Crystal  Space group  Case  Method  Remark  Result
Sc2Pa4Zn3Te2S  P-62m  -  ML-DFT-r2SCAN  -  Drude plasma energy ħΩ_p 1.64 eV
orthorhombic LuCrO₃  -  -  ML-r2SCAN+U and HSE06  -  static dielectric constant 15.7
WGe₃  P3m1  -  ML-DFT-r2SCAN  -  ΔEf 0.18 eV/atom
SrCaO2  F-43m  (110) surface  ML-DFT-r2SCAN  -  IP 3.53 eV
monolayer MoSi2N4 on Sn(100)  -  -  ML-r2SCAN+rVV10 with HSE06 band edges  this method failed a lab check  Schottky barrier height for electrons 0.44 eV
Be₂Fe₃Br₅Cl₅  Cmc2₁  -  ML-r2SCAN+U and HSE06  -  static dielectric constant 5.54
Ba₅Se₄S  Immm  Cl_Se defect  ML-DFT-HSE06  further charges may be stable  (1+/0) donor level above the valence band 2.83 eV
Mg₈ZnGa₂  Immm  -  ML-DFT-r2SCAN  -  bulk modulus K 46.7 GPa
PtS₂ monolayer/ZrTe₂  -  -  ML-r2SCAN+rVV10 with HSE06 band edges  this method failed a lab check  Schottky barrier height for electrons 0.79 eV
ThIrSnO6  P-43m  temperature: 300  ML-DFT-r2SCAN  -  average lattice thermal conductivity κL at 300 K without isotope scattering (Boltzmann transport equation, r2SCAN) 9.8 W/(m·K)
LaCo5Zn7  Imm2  -  ML-DFT-r2SCAN  -  ΔEf -0.11 eV/atom
Ti₈Ni₂Au₅  Imm2  -  ML-DFT-r2SCAN  -  average linear thermal expansion coefficient at 300 K 10.5 10⁻⁶/K
crystalline W3MoC4 on amorphous Al2O3 with 2 O/nm² between them  -  -  ML-DFT-r2SCAN  a learned potential made the glass; this method failed a lab check  EWF 4.99 eV
Sr₈Cr₂CoPd₁₆  C2/m  -  ML-OFR2  -  ΔEf -0.40 eV/atom
In–Mg–Ga–O glass (28.5 at.% In, 6.2 at.% Mg, 6.6 at.% Ga and 58.8 at.% O)  -  -  ML-DFT-r2SCAN  a learned potential made the glass  DC dielectric constant 14.7
Sr₂RhZn₂  C2/m  -  ML-DFT-r2SCAN  -  Drude plasma energy ħΩ_p 2.99 eV
Ba₃CoNi₂O₉  C2/m  -  ML-DFT-HSE06  -  high-frequency dielectric constant 5.95
Y12Ni6Ag  Im-3  (100) surface  ML-DFT-r2SCAN  -  E_surf 1.19 J m-2
Ba₃OTe₂  Pnma  -  ML-DFT-r2SCAN  -  high-frequency dielectric constant ε∞ (r2SCAN) 5.17
BiPO3  P21/c  -  ML-DFT-r2SCAN  -  high-frequency dielectric constant ε∞ (r2SCAN) 4.65
(103̄)-oriented Cs₂IrTe₃ surface  P2₁/c  -  ML-r2SCAN+rVV10  -  IP 3.33 eV
BaHf₀.₅Ti₀.₅O₃/SrZrO₃ on a (001) LaInO₃ substrate  -  -  an ML model of a dielectric-dependent hybrid + SOC  this method failed a lab check  conduction-band offset (SrZrO₃ minus BaHf₀.₅Ti₀.₅O₃) 1.29 eV
La2S3  R-3m  -  ML-r2SCAN+rVV10  -  static dielectric constant 16.6
K₂CaTa₂O₇  Ibca  -  ML-DFT-r2SCAN  -  hole mass 3.4 mₑ
amorphous Ti61Co29Ge10 oxide  -  -  ML-r2SCAN+rVV10  a learned potential made the glass  gravimetric density 4.32 g/cm³
amorphous In52Zn38Sn10 oxide  -  -  ML-r2SCAN+rVV10  a learned potential made the glass  ΔEf -1.70 eV/atom
Sr2Ni5Ga3  Ibam  -  ML-DFT-r2SCAN  -  estimated bandgap energy 0.00 eV
ZrSe₃ monolayer/W(110)  -  -  ML-r2SCAN+rVV10 with HSE06 band edges  this method failed a lab check  Schottky barrier height for electrons 0.09 eV
InAs₀.₄₃₇₅P₀.₅₆₂₅/In₀.₈₇₅Ga₀.₁₂₅As on a (001) InP substrate  -  -  ML-HSE06 + SOC  this method failed a lab check  valence-band offset (InAs₀.₄₃₇₅P₀.₅₆₂₅ minus In₀.₈₇₅Ga₀.₁₂₅As) -0.27 eV
4H-SiC channel with an a-In₀.₈Al₀.₂O₁.₂₉N₀.₁₄ dielectric  -  -  ML-r2SCAN with hybrid band edges  a learned potential made the glass; this method failed a lab check  electron tunneling barrier -1.85 eV
In₀.₁₂₅Al₀.₂₅Ga₀.₆₂₅Sb/Si₀.₀₆₂₅Ge₀.₉₃₇₅ on a (001) In₀.₉₃₇₅Ga₀.₀₆₂₅P substrate  -  -  ML-HSE06 + SOC  this method failed a lab check  valence-band offset (In₀.₁₂₅Al₀.₂₅Ga₀.₆₂₅Sb minus Si₀.₀₆₂₅Ge₀.₉₃₇₅) 0.18 eV
Al₂SeO₆  P321  Hᵢ defect  an ML model of the study of a defect (r2SCAN, against HSE06's band edges)  further charges may be stable  defect formation enthalpy at mid-gap EF under the growth conditions most favourable to the defect 0.76 eV